Estimates, from a fitted model

Columns: ML-estimated band gap [electron-volts]; ML-estimated melting point T_m [K]; ML-estimated volume per atom [Å³]; ML-estimated formation enthalpy [eV per atom]; ML-estimated Debye temperature [K]
CuCdSnS3: 1.50, 1013, 22.1, -0.52, 240
Rb2La2GeSe6: 2.25, 1252, 31.4, -1.6, 170
AgGa0.19In0.81Te2: 1.05, 1002, 32.1, -0.30, 160
Al0.91In0.09N: 5.05, 2396, 10.86, -1.5, 830
Li1.9Cu0.1MnO3 [C2/m, monoclinic]: 1.66, 1400, 8.43, -2.1, 620
RbTmTe2: 2.44, 1573, 36.0, -1.6, 180
Y0.2La0.8H3: 2.08, 1298, 11.00, -0.61, 420
MnSi4Se4: 1.76, 1014, 22.9, -0.41, 270
Cs3GaN2: 1.47, 803, 28.3, -0.26, 140
TlAsO2 [P21/c, monoclinic]: 2.85, 757, 18.56, -1.2, 190
SrGdI5: 3.49, 899, 42.3, -1.7, 120
SrH8Cl2O4: 6.80, 603, 11.59, -1.4, 320
TlSbP2S6: 2.30, 782, 24.4, -0.38, 190
CoBS3: 1.58, 1097, 15.73, -0.53, 370
SiS3Au2: 2.29, 916, 22.1, -0.33, 150
CdIn2PbS5: 1.78, 1171, 22.6, -0.68, 220
C2.7O0.3Br: 2.06, 639, 17.77, 0.14, 180
LiAlGeS4 [I-4, tetragonal]: 3.54, 1142, 21.5, -1.0, 320
LiBiSe2: 0.21, 1120, 24.1, -0.73, 200
Tb4TiS1.76Se2.24O4: 0.62, 1903, 18.37, -3.0, 300
GaBi0.02As0.98: 1.22, 1392, 22.8, -0.39, 330
RbDySe2O8: 4.69, 1130, 15.71, -1.8, 280
La0.9Gd0.1Br3: 5.11, 1015, 30.8, -2.3, 170
BiS0.98O0.02Cl: 1.87, 792, 25.3, -0.72, 170